Estimated by a model fitted to DFT

Calculations on the hexagonal Ru<sub>2</sub>B<sub>3</sub> (10-12)/antiferroelectric PbZrO<sub>3</sub> (011) interface with surrogate r²SCAN+rVV10 (remark: this method failed a lab check: work of separation) yield a work of separation (WoS) of 1.79 J m⁻².
Calculations on Fm-3m Au(110) on Fm-3m Li2Se(110) with surrogate r²SCAN+rVV10 (remark: this method failed a lab check: work of separation) yield a work of separation (WoS) of 1.08 J m⁻².
With surrogate r²SCAN+rVV10, we obtain for the orthorhombic YGe<sub>3</sub> (001)/cubic V<sub>3</sub>Sn (111) interface a work of separation (WoS) of 3.39 J m⁻².
With surrogate r²SCAN+rVV10, we obtain for the face-centered cubic Ag (100)/monoclinic SrBiO<sub>3</sub> (010) interface (remark: this method failed a lab check: work of separation) a work of separation (WoS) of 1.4 J m⁻².
Calculations on the cubic BeS (110)/tetragonal CaMoO<sub>4</sub> (101) interface with surrogate r²SCAN+rVV10 yield a work of separation (WoS) of 0.77 J m⁻².
Calculations on the monoclinic BiSe<sub>2</sub> (100)/cubic BaZrO<sub>3</sub> (110) interface with surrogate r²SCAN+rVV10 yield a work of separation (WoS) of 1.18 J m⁻².
Calculations on the rhombohedral Sr<sub>2</sub>NI (11-20)/trigonal Pr<sub>2</sub>O<sub>3</sub> (0001) interface with surrogate r²SCAN+rVV10 yield a work of separation (WoS) of 0.9 J m⁻².
With surrogate r²SCAN+rVV10, we obtain for the cubic Ge (100)/tetragonal BaSrTi<sub>2</sub>O<sub>6</sub> (110) [perovskite (100)] interface a work of separation (WoS) of 1 J m⁻².
With surrogate r²SCAN+rVV10, we obtain for the cubic BaNbO<sub>3</sub> (100)/cubic Ge (110) interface (remark: this method failed a lab check: work of separation) a work of separation (WoS) of 1.31 J m⁻².
With surrogate r²SCAN+rVV10, we obtain for the hexagonal LaSeF (10-10)/tetragonal AgGaSe<sub>2</sub> (110) interface a work of separation (WoS) of 0.47 J m⁻².
Calculations on the cubic Ir (110)/rhombohedral CdCN<sub>2</sub> (11-20) interface with surrogate r²SCAN+rVV10 (remark: this method failed a lab check: work of separation) yield a work of separation (WoS) of 1.77 J m⁻².
Calculations on the cubic MgSe (100)/rhombohedral RbYS<sub>2</sub> (11-20) interface with surrogate r²SCAN+rVV10 yield a work of separation (WoS) of 0.61 J m⁻².
Calculations on the trigonal Ta<sub>2</sub>C (0001)/AlB2-type ThNi<sub>2</sub> (10-10) interface with surrogate r²SCAN+rVV10 yield a work of separation (WoS) of 5.18 J m⁻².
With surrogate r²SCAN+rVV10, we obtain for the tetragonal YSi<sub>2</sub> (001)/B2 ThTe (111) interface a work of separation (WoS) of 2.15 J m⁻².
With surrogate r²SCAN+rVV10, we obtain for the NaCl-type TbAs (100)/hexagonal InGaO<sub>3</sub> (11-20) interface (remark: this method failed a lab check: work of separation) a work of separation (WoS) of 1.79 J m⁻².
With surrogate r²SCAN+rVV10, we obtain for P63/mmc Dy(10-10) on Pnma PtGe(001) a work of separation (WoS) of 3.67 J m⁻².
With surrogate r²SCAN+rVV10, we obtain for the body-centered cubic Li (110)/rhombohedral Zr<sub>3</sub>O (10-11) interface a work of separation (WoS) of 1.72 J m⁻².
With surrogate r²SCAN+rVV10, we obtain for the hexagonal MoP (0001)/orthorhombic CdP<sub>2</sub> (100) interface (remark: this method failed a lab check: work of separation) a work of separation (WoS) of 2.57 J m⁻².
Calculations on the rhombohedral Al<sub>2</sub>O<sub>3</sub> (0001)/hexagonal ZnO (10-10) interface with surrogate r²SCAN+rVV10 yield a work of separation (WoS) of 1.71 J m⁻².
Calculations on the trigonal Ag<sub>2</sub>F (10-10)/hexagonal Zr (10-11) interface with surrogate r²SCAN+rVV10 yield a work of separation (WoS) of 3.85 J m⁻².
Calculations on the L12-ordered CuAu<sub>3</sub> (100)/face-centered cubic Ag (100) interface with surrogate r²SCAN+rVV10 yield a work of separation (WoS) of 2.97 J m⁻².
Calculations on the cubic GaAs (100)/sulvanite-type Cu<sub>3</sub>VSe<sub>4</sub> (100) interface with surrogate r²SCAN+rVV10 yield a work of separation (WoS) of 0.94 J m⁻².
Calculations on the rhombohedral NaNO<sub>3</sub> (10-11)/hexagonal CuAlO<sub>2</sub> (11-20) interface with surrogate r²SCAN+rVV10 yield a work of separation (WoS) of 0.49 J m⁻².
With surrogate r²SCAN+rVV10, we obtain for the CuAu-I-type MnPt (101)/rhombohedral Ti<sub>5</sub>Al<sub>2</sub>C<sub>3</sub> (0001) interface a work of separation (WoS) of 4.26 J m⁻².
Calculations on the monoclinic Nb<sub>2</sub>Se (001)/tetragonal VNi<sub>3</sub> (001) interface with surrogate r²SCAN+rVV10 yield a work of separation (WoS) of 2.57 J m⁻².
With surrogate r²SCAN+rVV10, we obtain for the cubic Co<sub>2</sub>MnSi (211)/cubic CeO<sub>2</sub> (111) interface (remark: this method failed a lab check: work of separation) a work of separation (WoS) of 1.95 J m⁻².
Calculations on P42/mnm Ti2N(110) on P4/nmm LaOF(101) with surrogate r²SCAN+rVV10 (remark: this method failed a lab check: work of separation) yield a work of separation (WoS) of 1.67 J m⁻².
With surrogate r²SCAN+rVV10, we obtain for the orthorhombic Zr<sub>2</sub>Se (100)/tetragonal HfH<sub>2</sub> (101) interface a work of separation (WoS) of 1.78 J m⁻².
Calculations on the α-Ti<sub>3</sub>SiC<sub>2</sub> (0001)/rhombohedral NiS (11-20) interface with surrogate r²SCAN+rVV10 yield a work of separation (WoS) of 4.03 J m⁻².
With surrogate r²SCAN+rVV10, we obtain for Fd-3m Si(100) on P63/mmc SrCuAs(10-10) a work of separation (WoS) of 1.46 J m⁻².
Calculations on the cubic V<sub>3</sub>Si (100)/hexagonal AuSn (10-11) interface with surrogate r²SCAN+rVV10 yield a work of separation (WoS) of 2.89 J m⁻².
With surrogate r²SCAN+rVV10, we obtain for the hexagonal Sc<sub>5</sub>Si<sub>3</sub> (0001)/trigonal HfSe<sub>2</sub> (0001) interface (remark: this method failed a lab check: work of separation) a work of separation (WoS) of 1.53 J m⁻².